Compound & Symmetry & Case & Functional & Remark & Result \\
\hline
Pmc21 ScAlN2 (010) [wurtzite (10-10)] grown on I-42d CuGaS2 (110) & - & - & ML-r2SCAN+rVV10 with HSE06 band edges & - & valence band offset of ScAlN2 with respect to CuGaS2 -1.1 eV \\
film of V3Ti on a-ZrO2 & - & - & ML-r2SCAN & a learned potential made the glass & work per unit area to separate the interface without relaxation 4.2 J/m^2 \\
GaSb/In0.3125Al0.6875As0.875P0.125 on InP(001) & - & - & ML-HSE06 + spin-orbit coupling & this method failed a lab check & conduction band offset of In0.3125Al0.6875As0.875P0.125 with respect to GaSb -0.1 eV \\
Zn3GePtSe6O19 & No. 1 & - & ML-r2SCAN & - & CBM effective mass 4 m_0 \\
ML PtTe2 contacted by Pb (110) & - & - & ML-r2SCAN+rVV10 & - & energy per unit area to separate the interface into unrelaxed slabs 0.6 J/m^2 \\
holmium bismuth telluride HoBiTe2 & No. 164 & (0001)-oriented surface & ML-r2SCAN+rVV10 & - & surface energy σ 0.1 J/m^2 \\
barium copper scandium sulfide BaCuScS3 & No. 63 & Sm incorporated on the Ba sublattice & ML-r2SCAN with HSE06 band edges & further charges may be stable; 4f levels left out & (0/+) level relative to the valence band maximum 1.8 eV \\
ML PtS2 contacted by Co (10-10) & - & - & ML-r2SCAN+rVV10 with HSE06 band edges & this method failed a lab check & n-type Schottky barrier 1.3 eV \\
Cu3Au(111) on Mo2C(111) (ζ-Fe2N structure) & - & - & ML-r2SCAN+rVV10 & this method failed a lab check & work of separation 3.0 J/m^2 \\
Co14AlCrO16 & Pmmm & - & ML-r2SCAN+U & - & hole effective mass mp* 5 m_0 \\
nickel rhodium oxide Ni9Rh2O13 & No. 12 & - & ML-r2SCAN & - & incompressibility 185 GPa \\
InxGa1−xSb (x = 0.3125)/In0.3125Ga0.6875As0.25Sb0.75 heterostructure on a (001) In0.125Al0.875Sb substrate & - & - & ML-HSE06 + spin-orbit coupling & this method failed a lab check & conduction band offset of In0.3125Ga0.6875As0.25Sb0.75 with respect to In0.3125Ga0.6875Sb -0.2 eV \\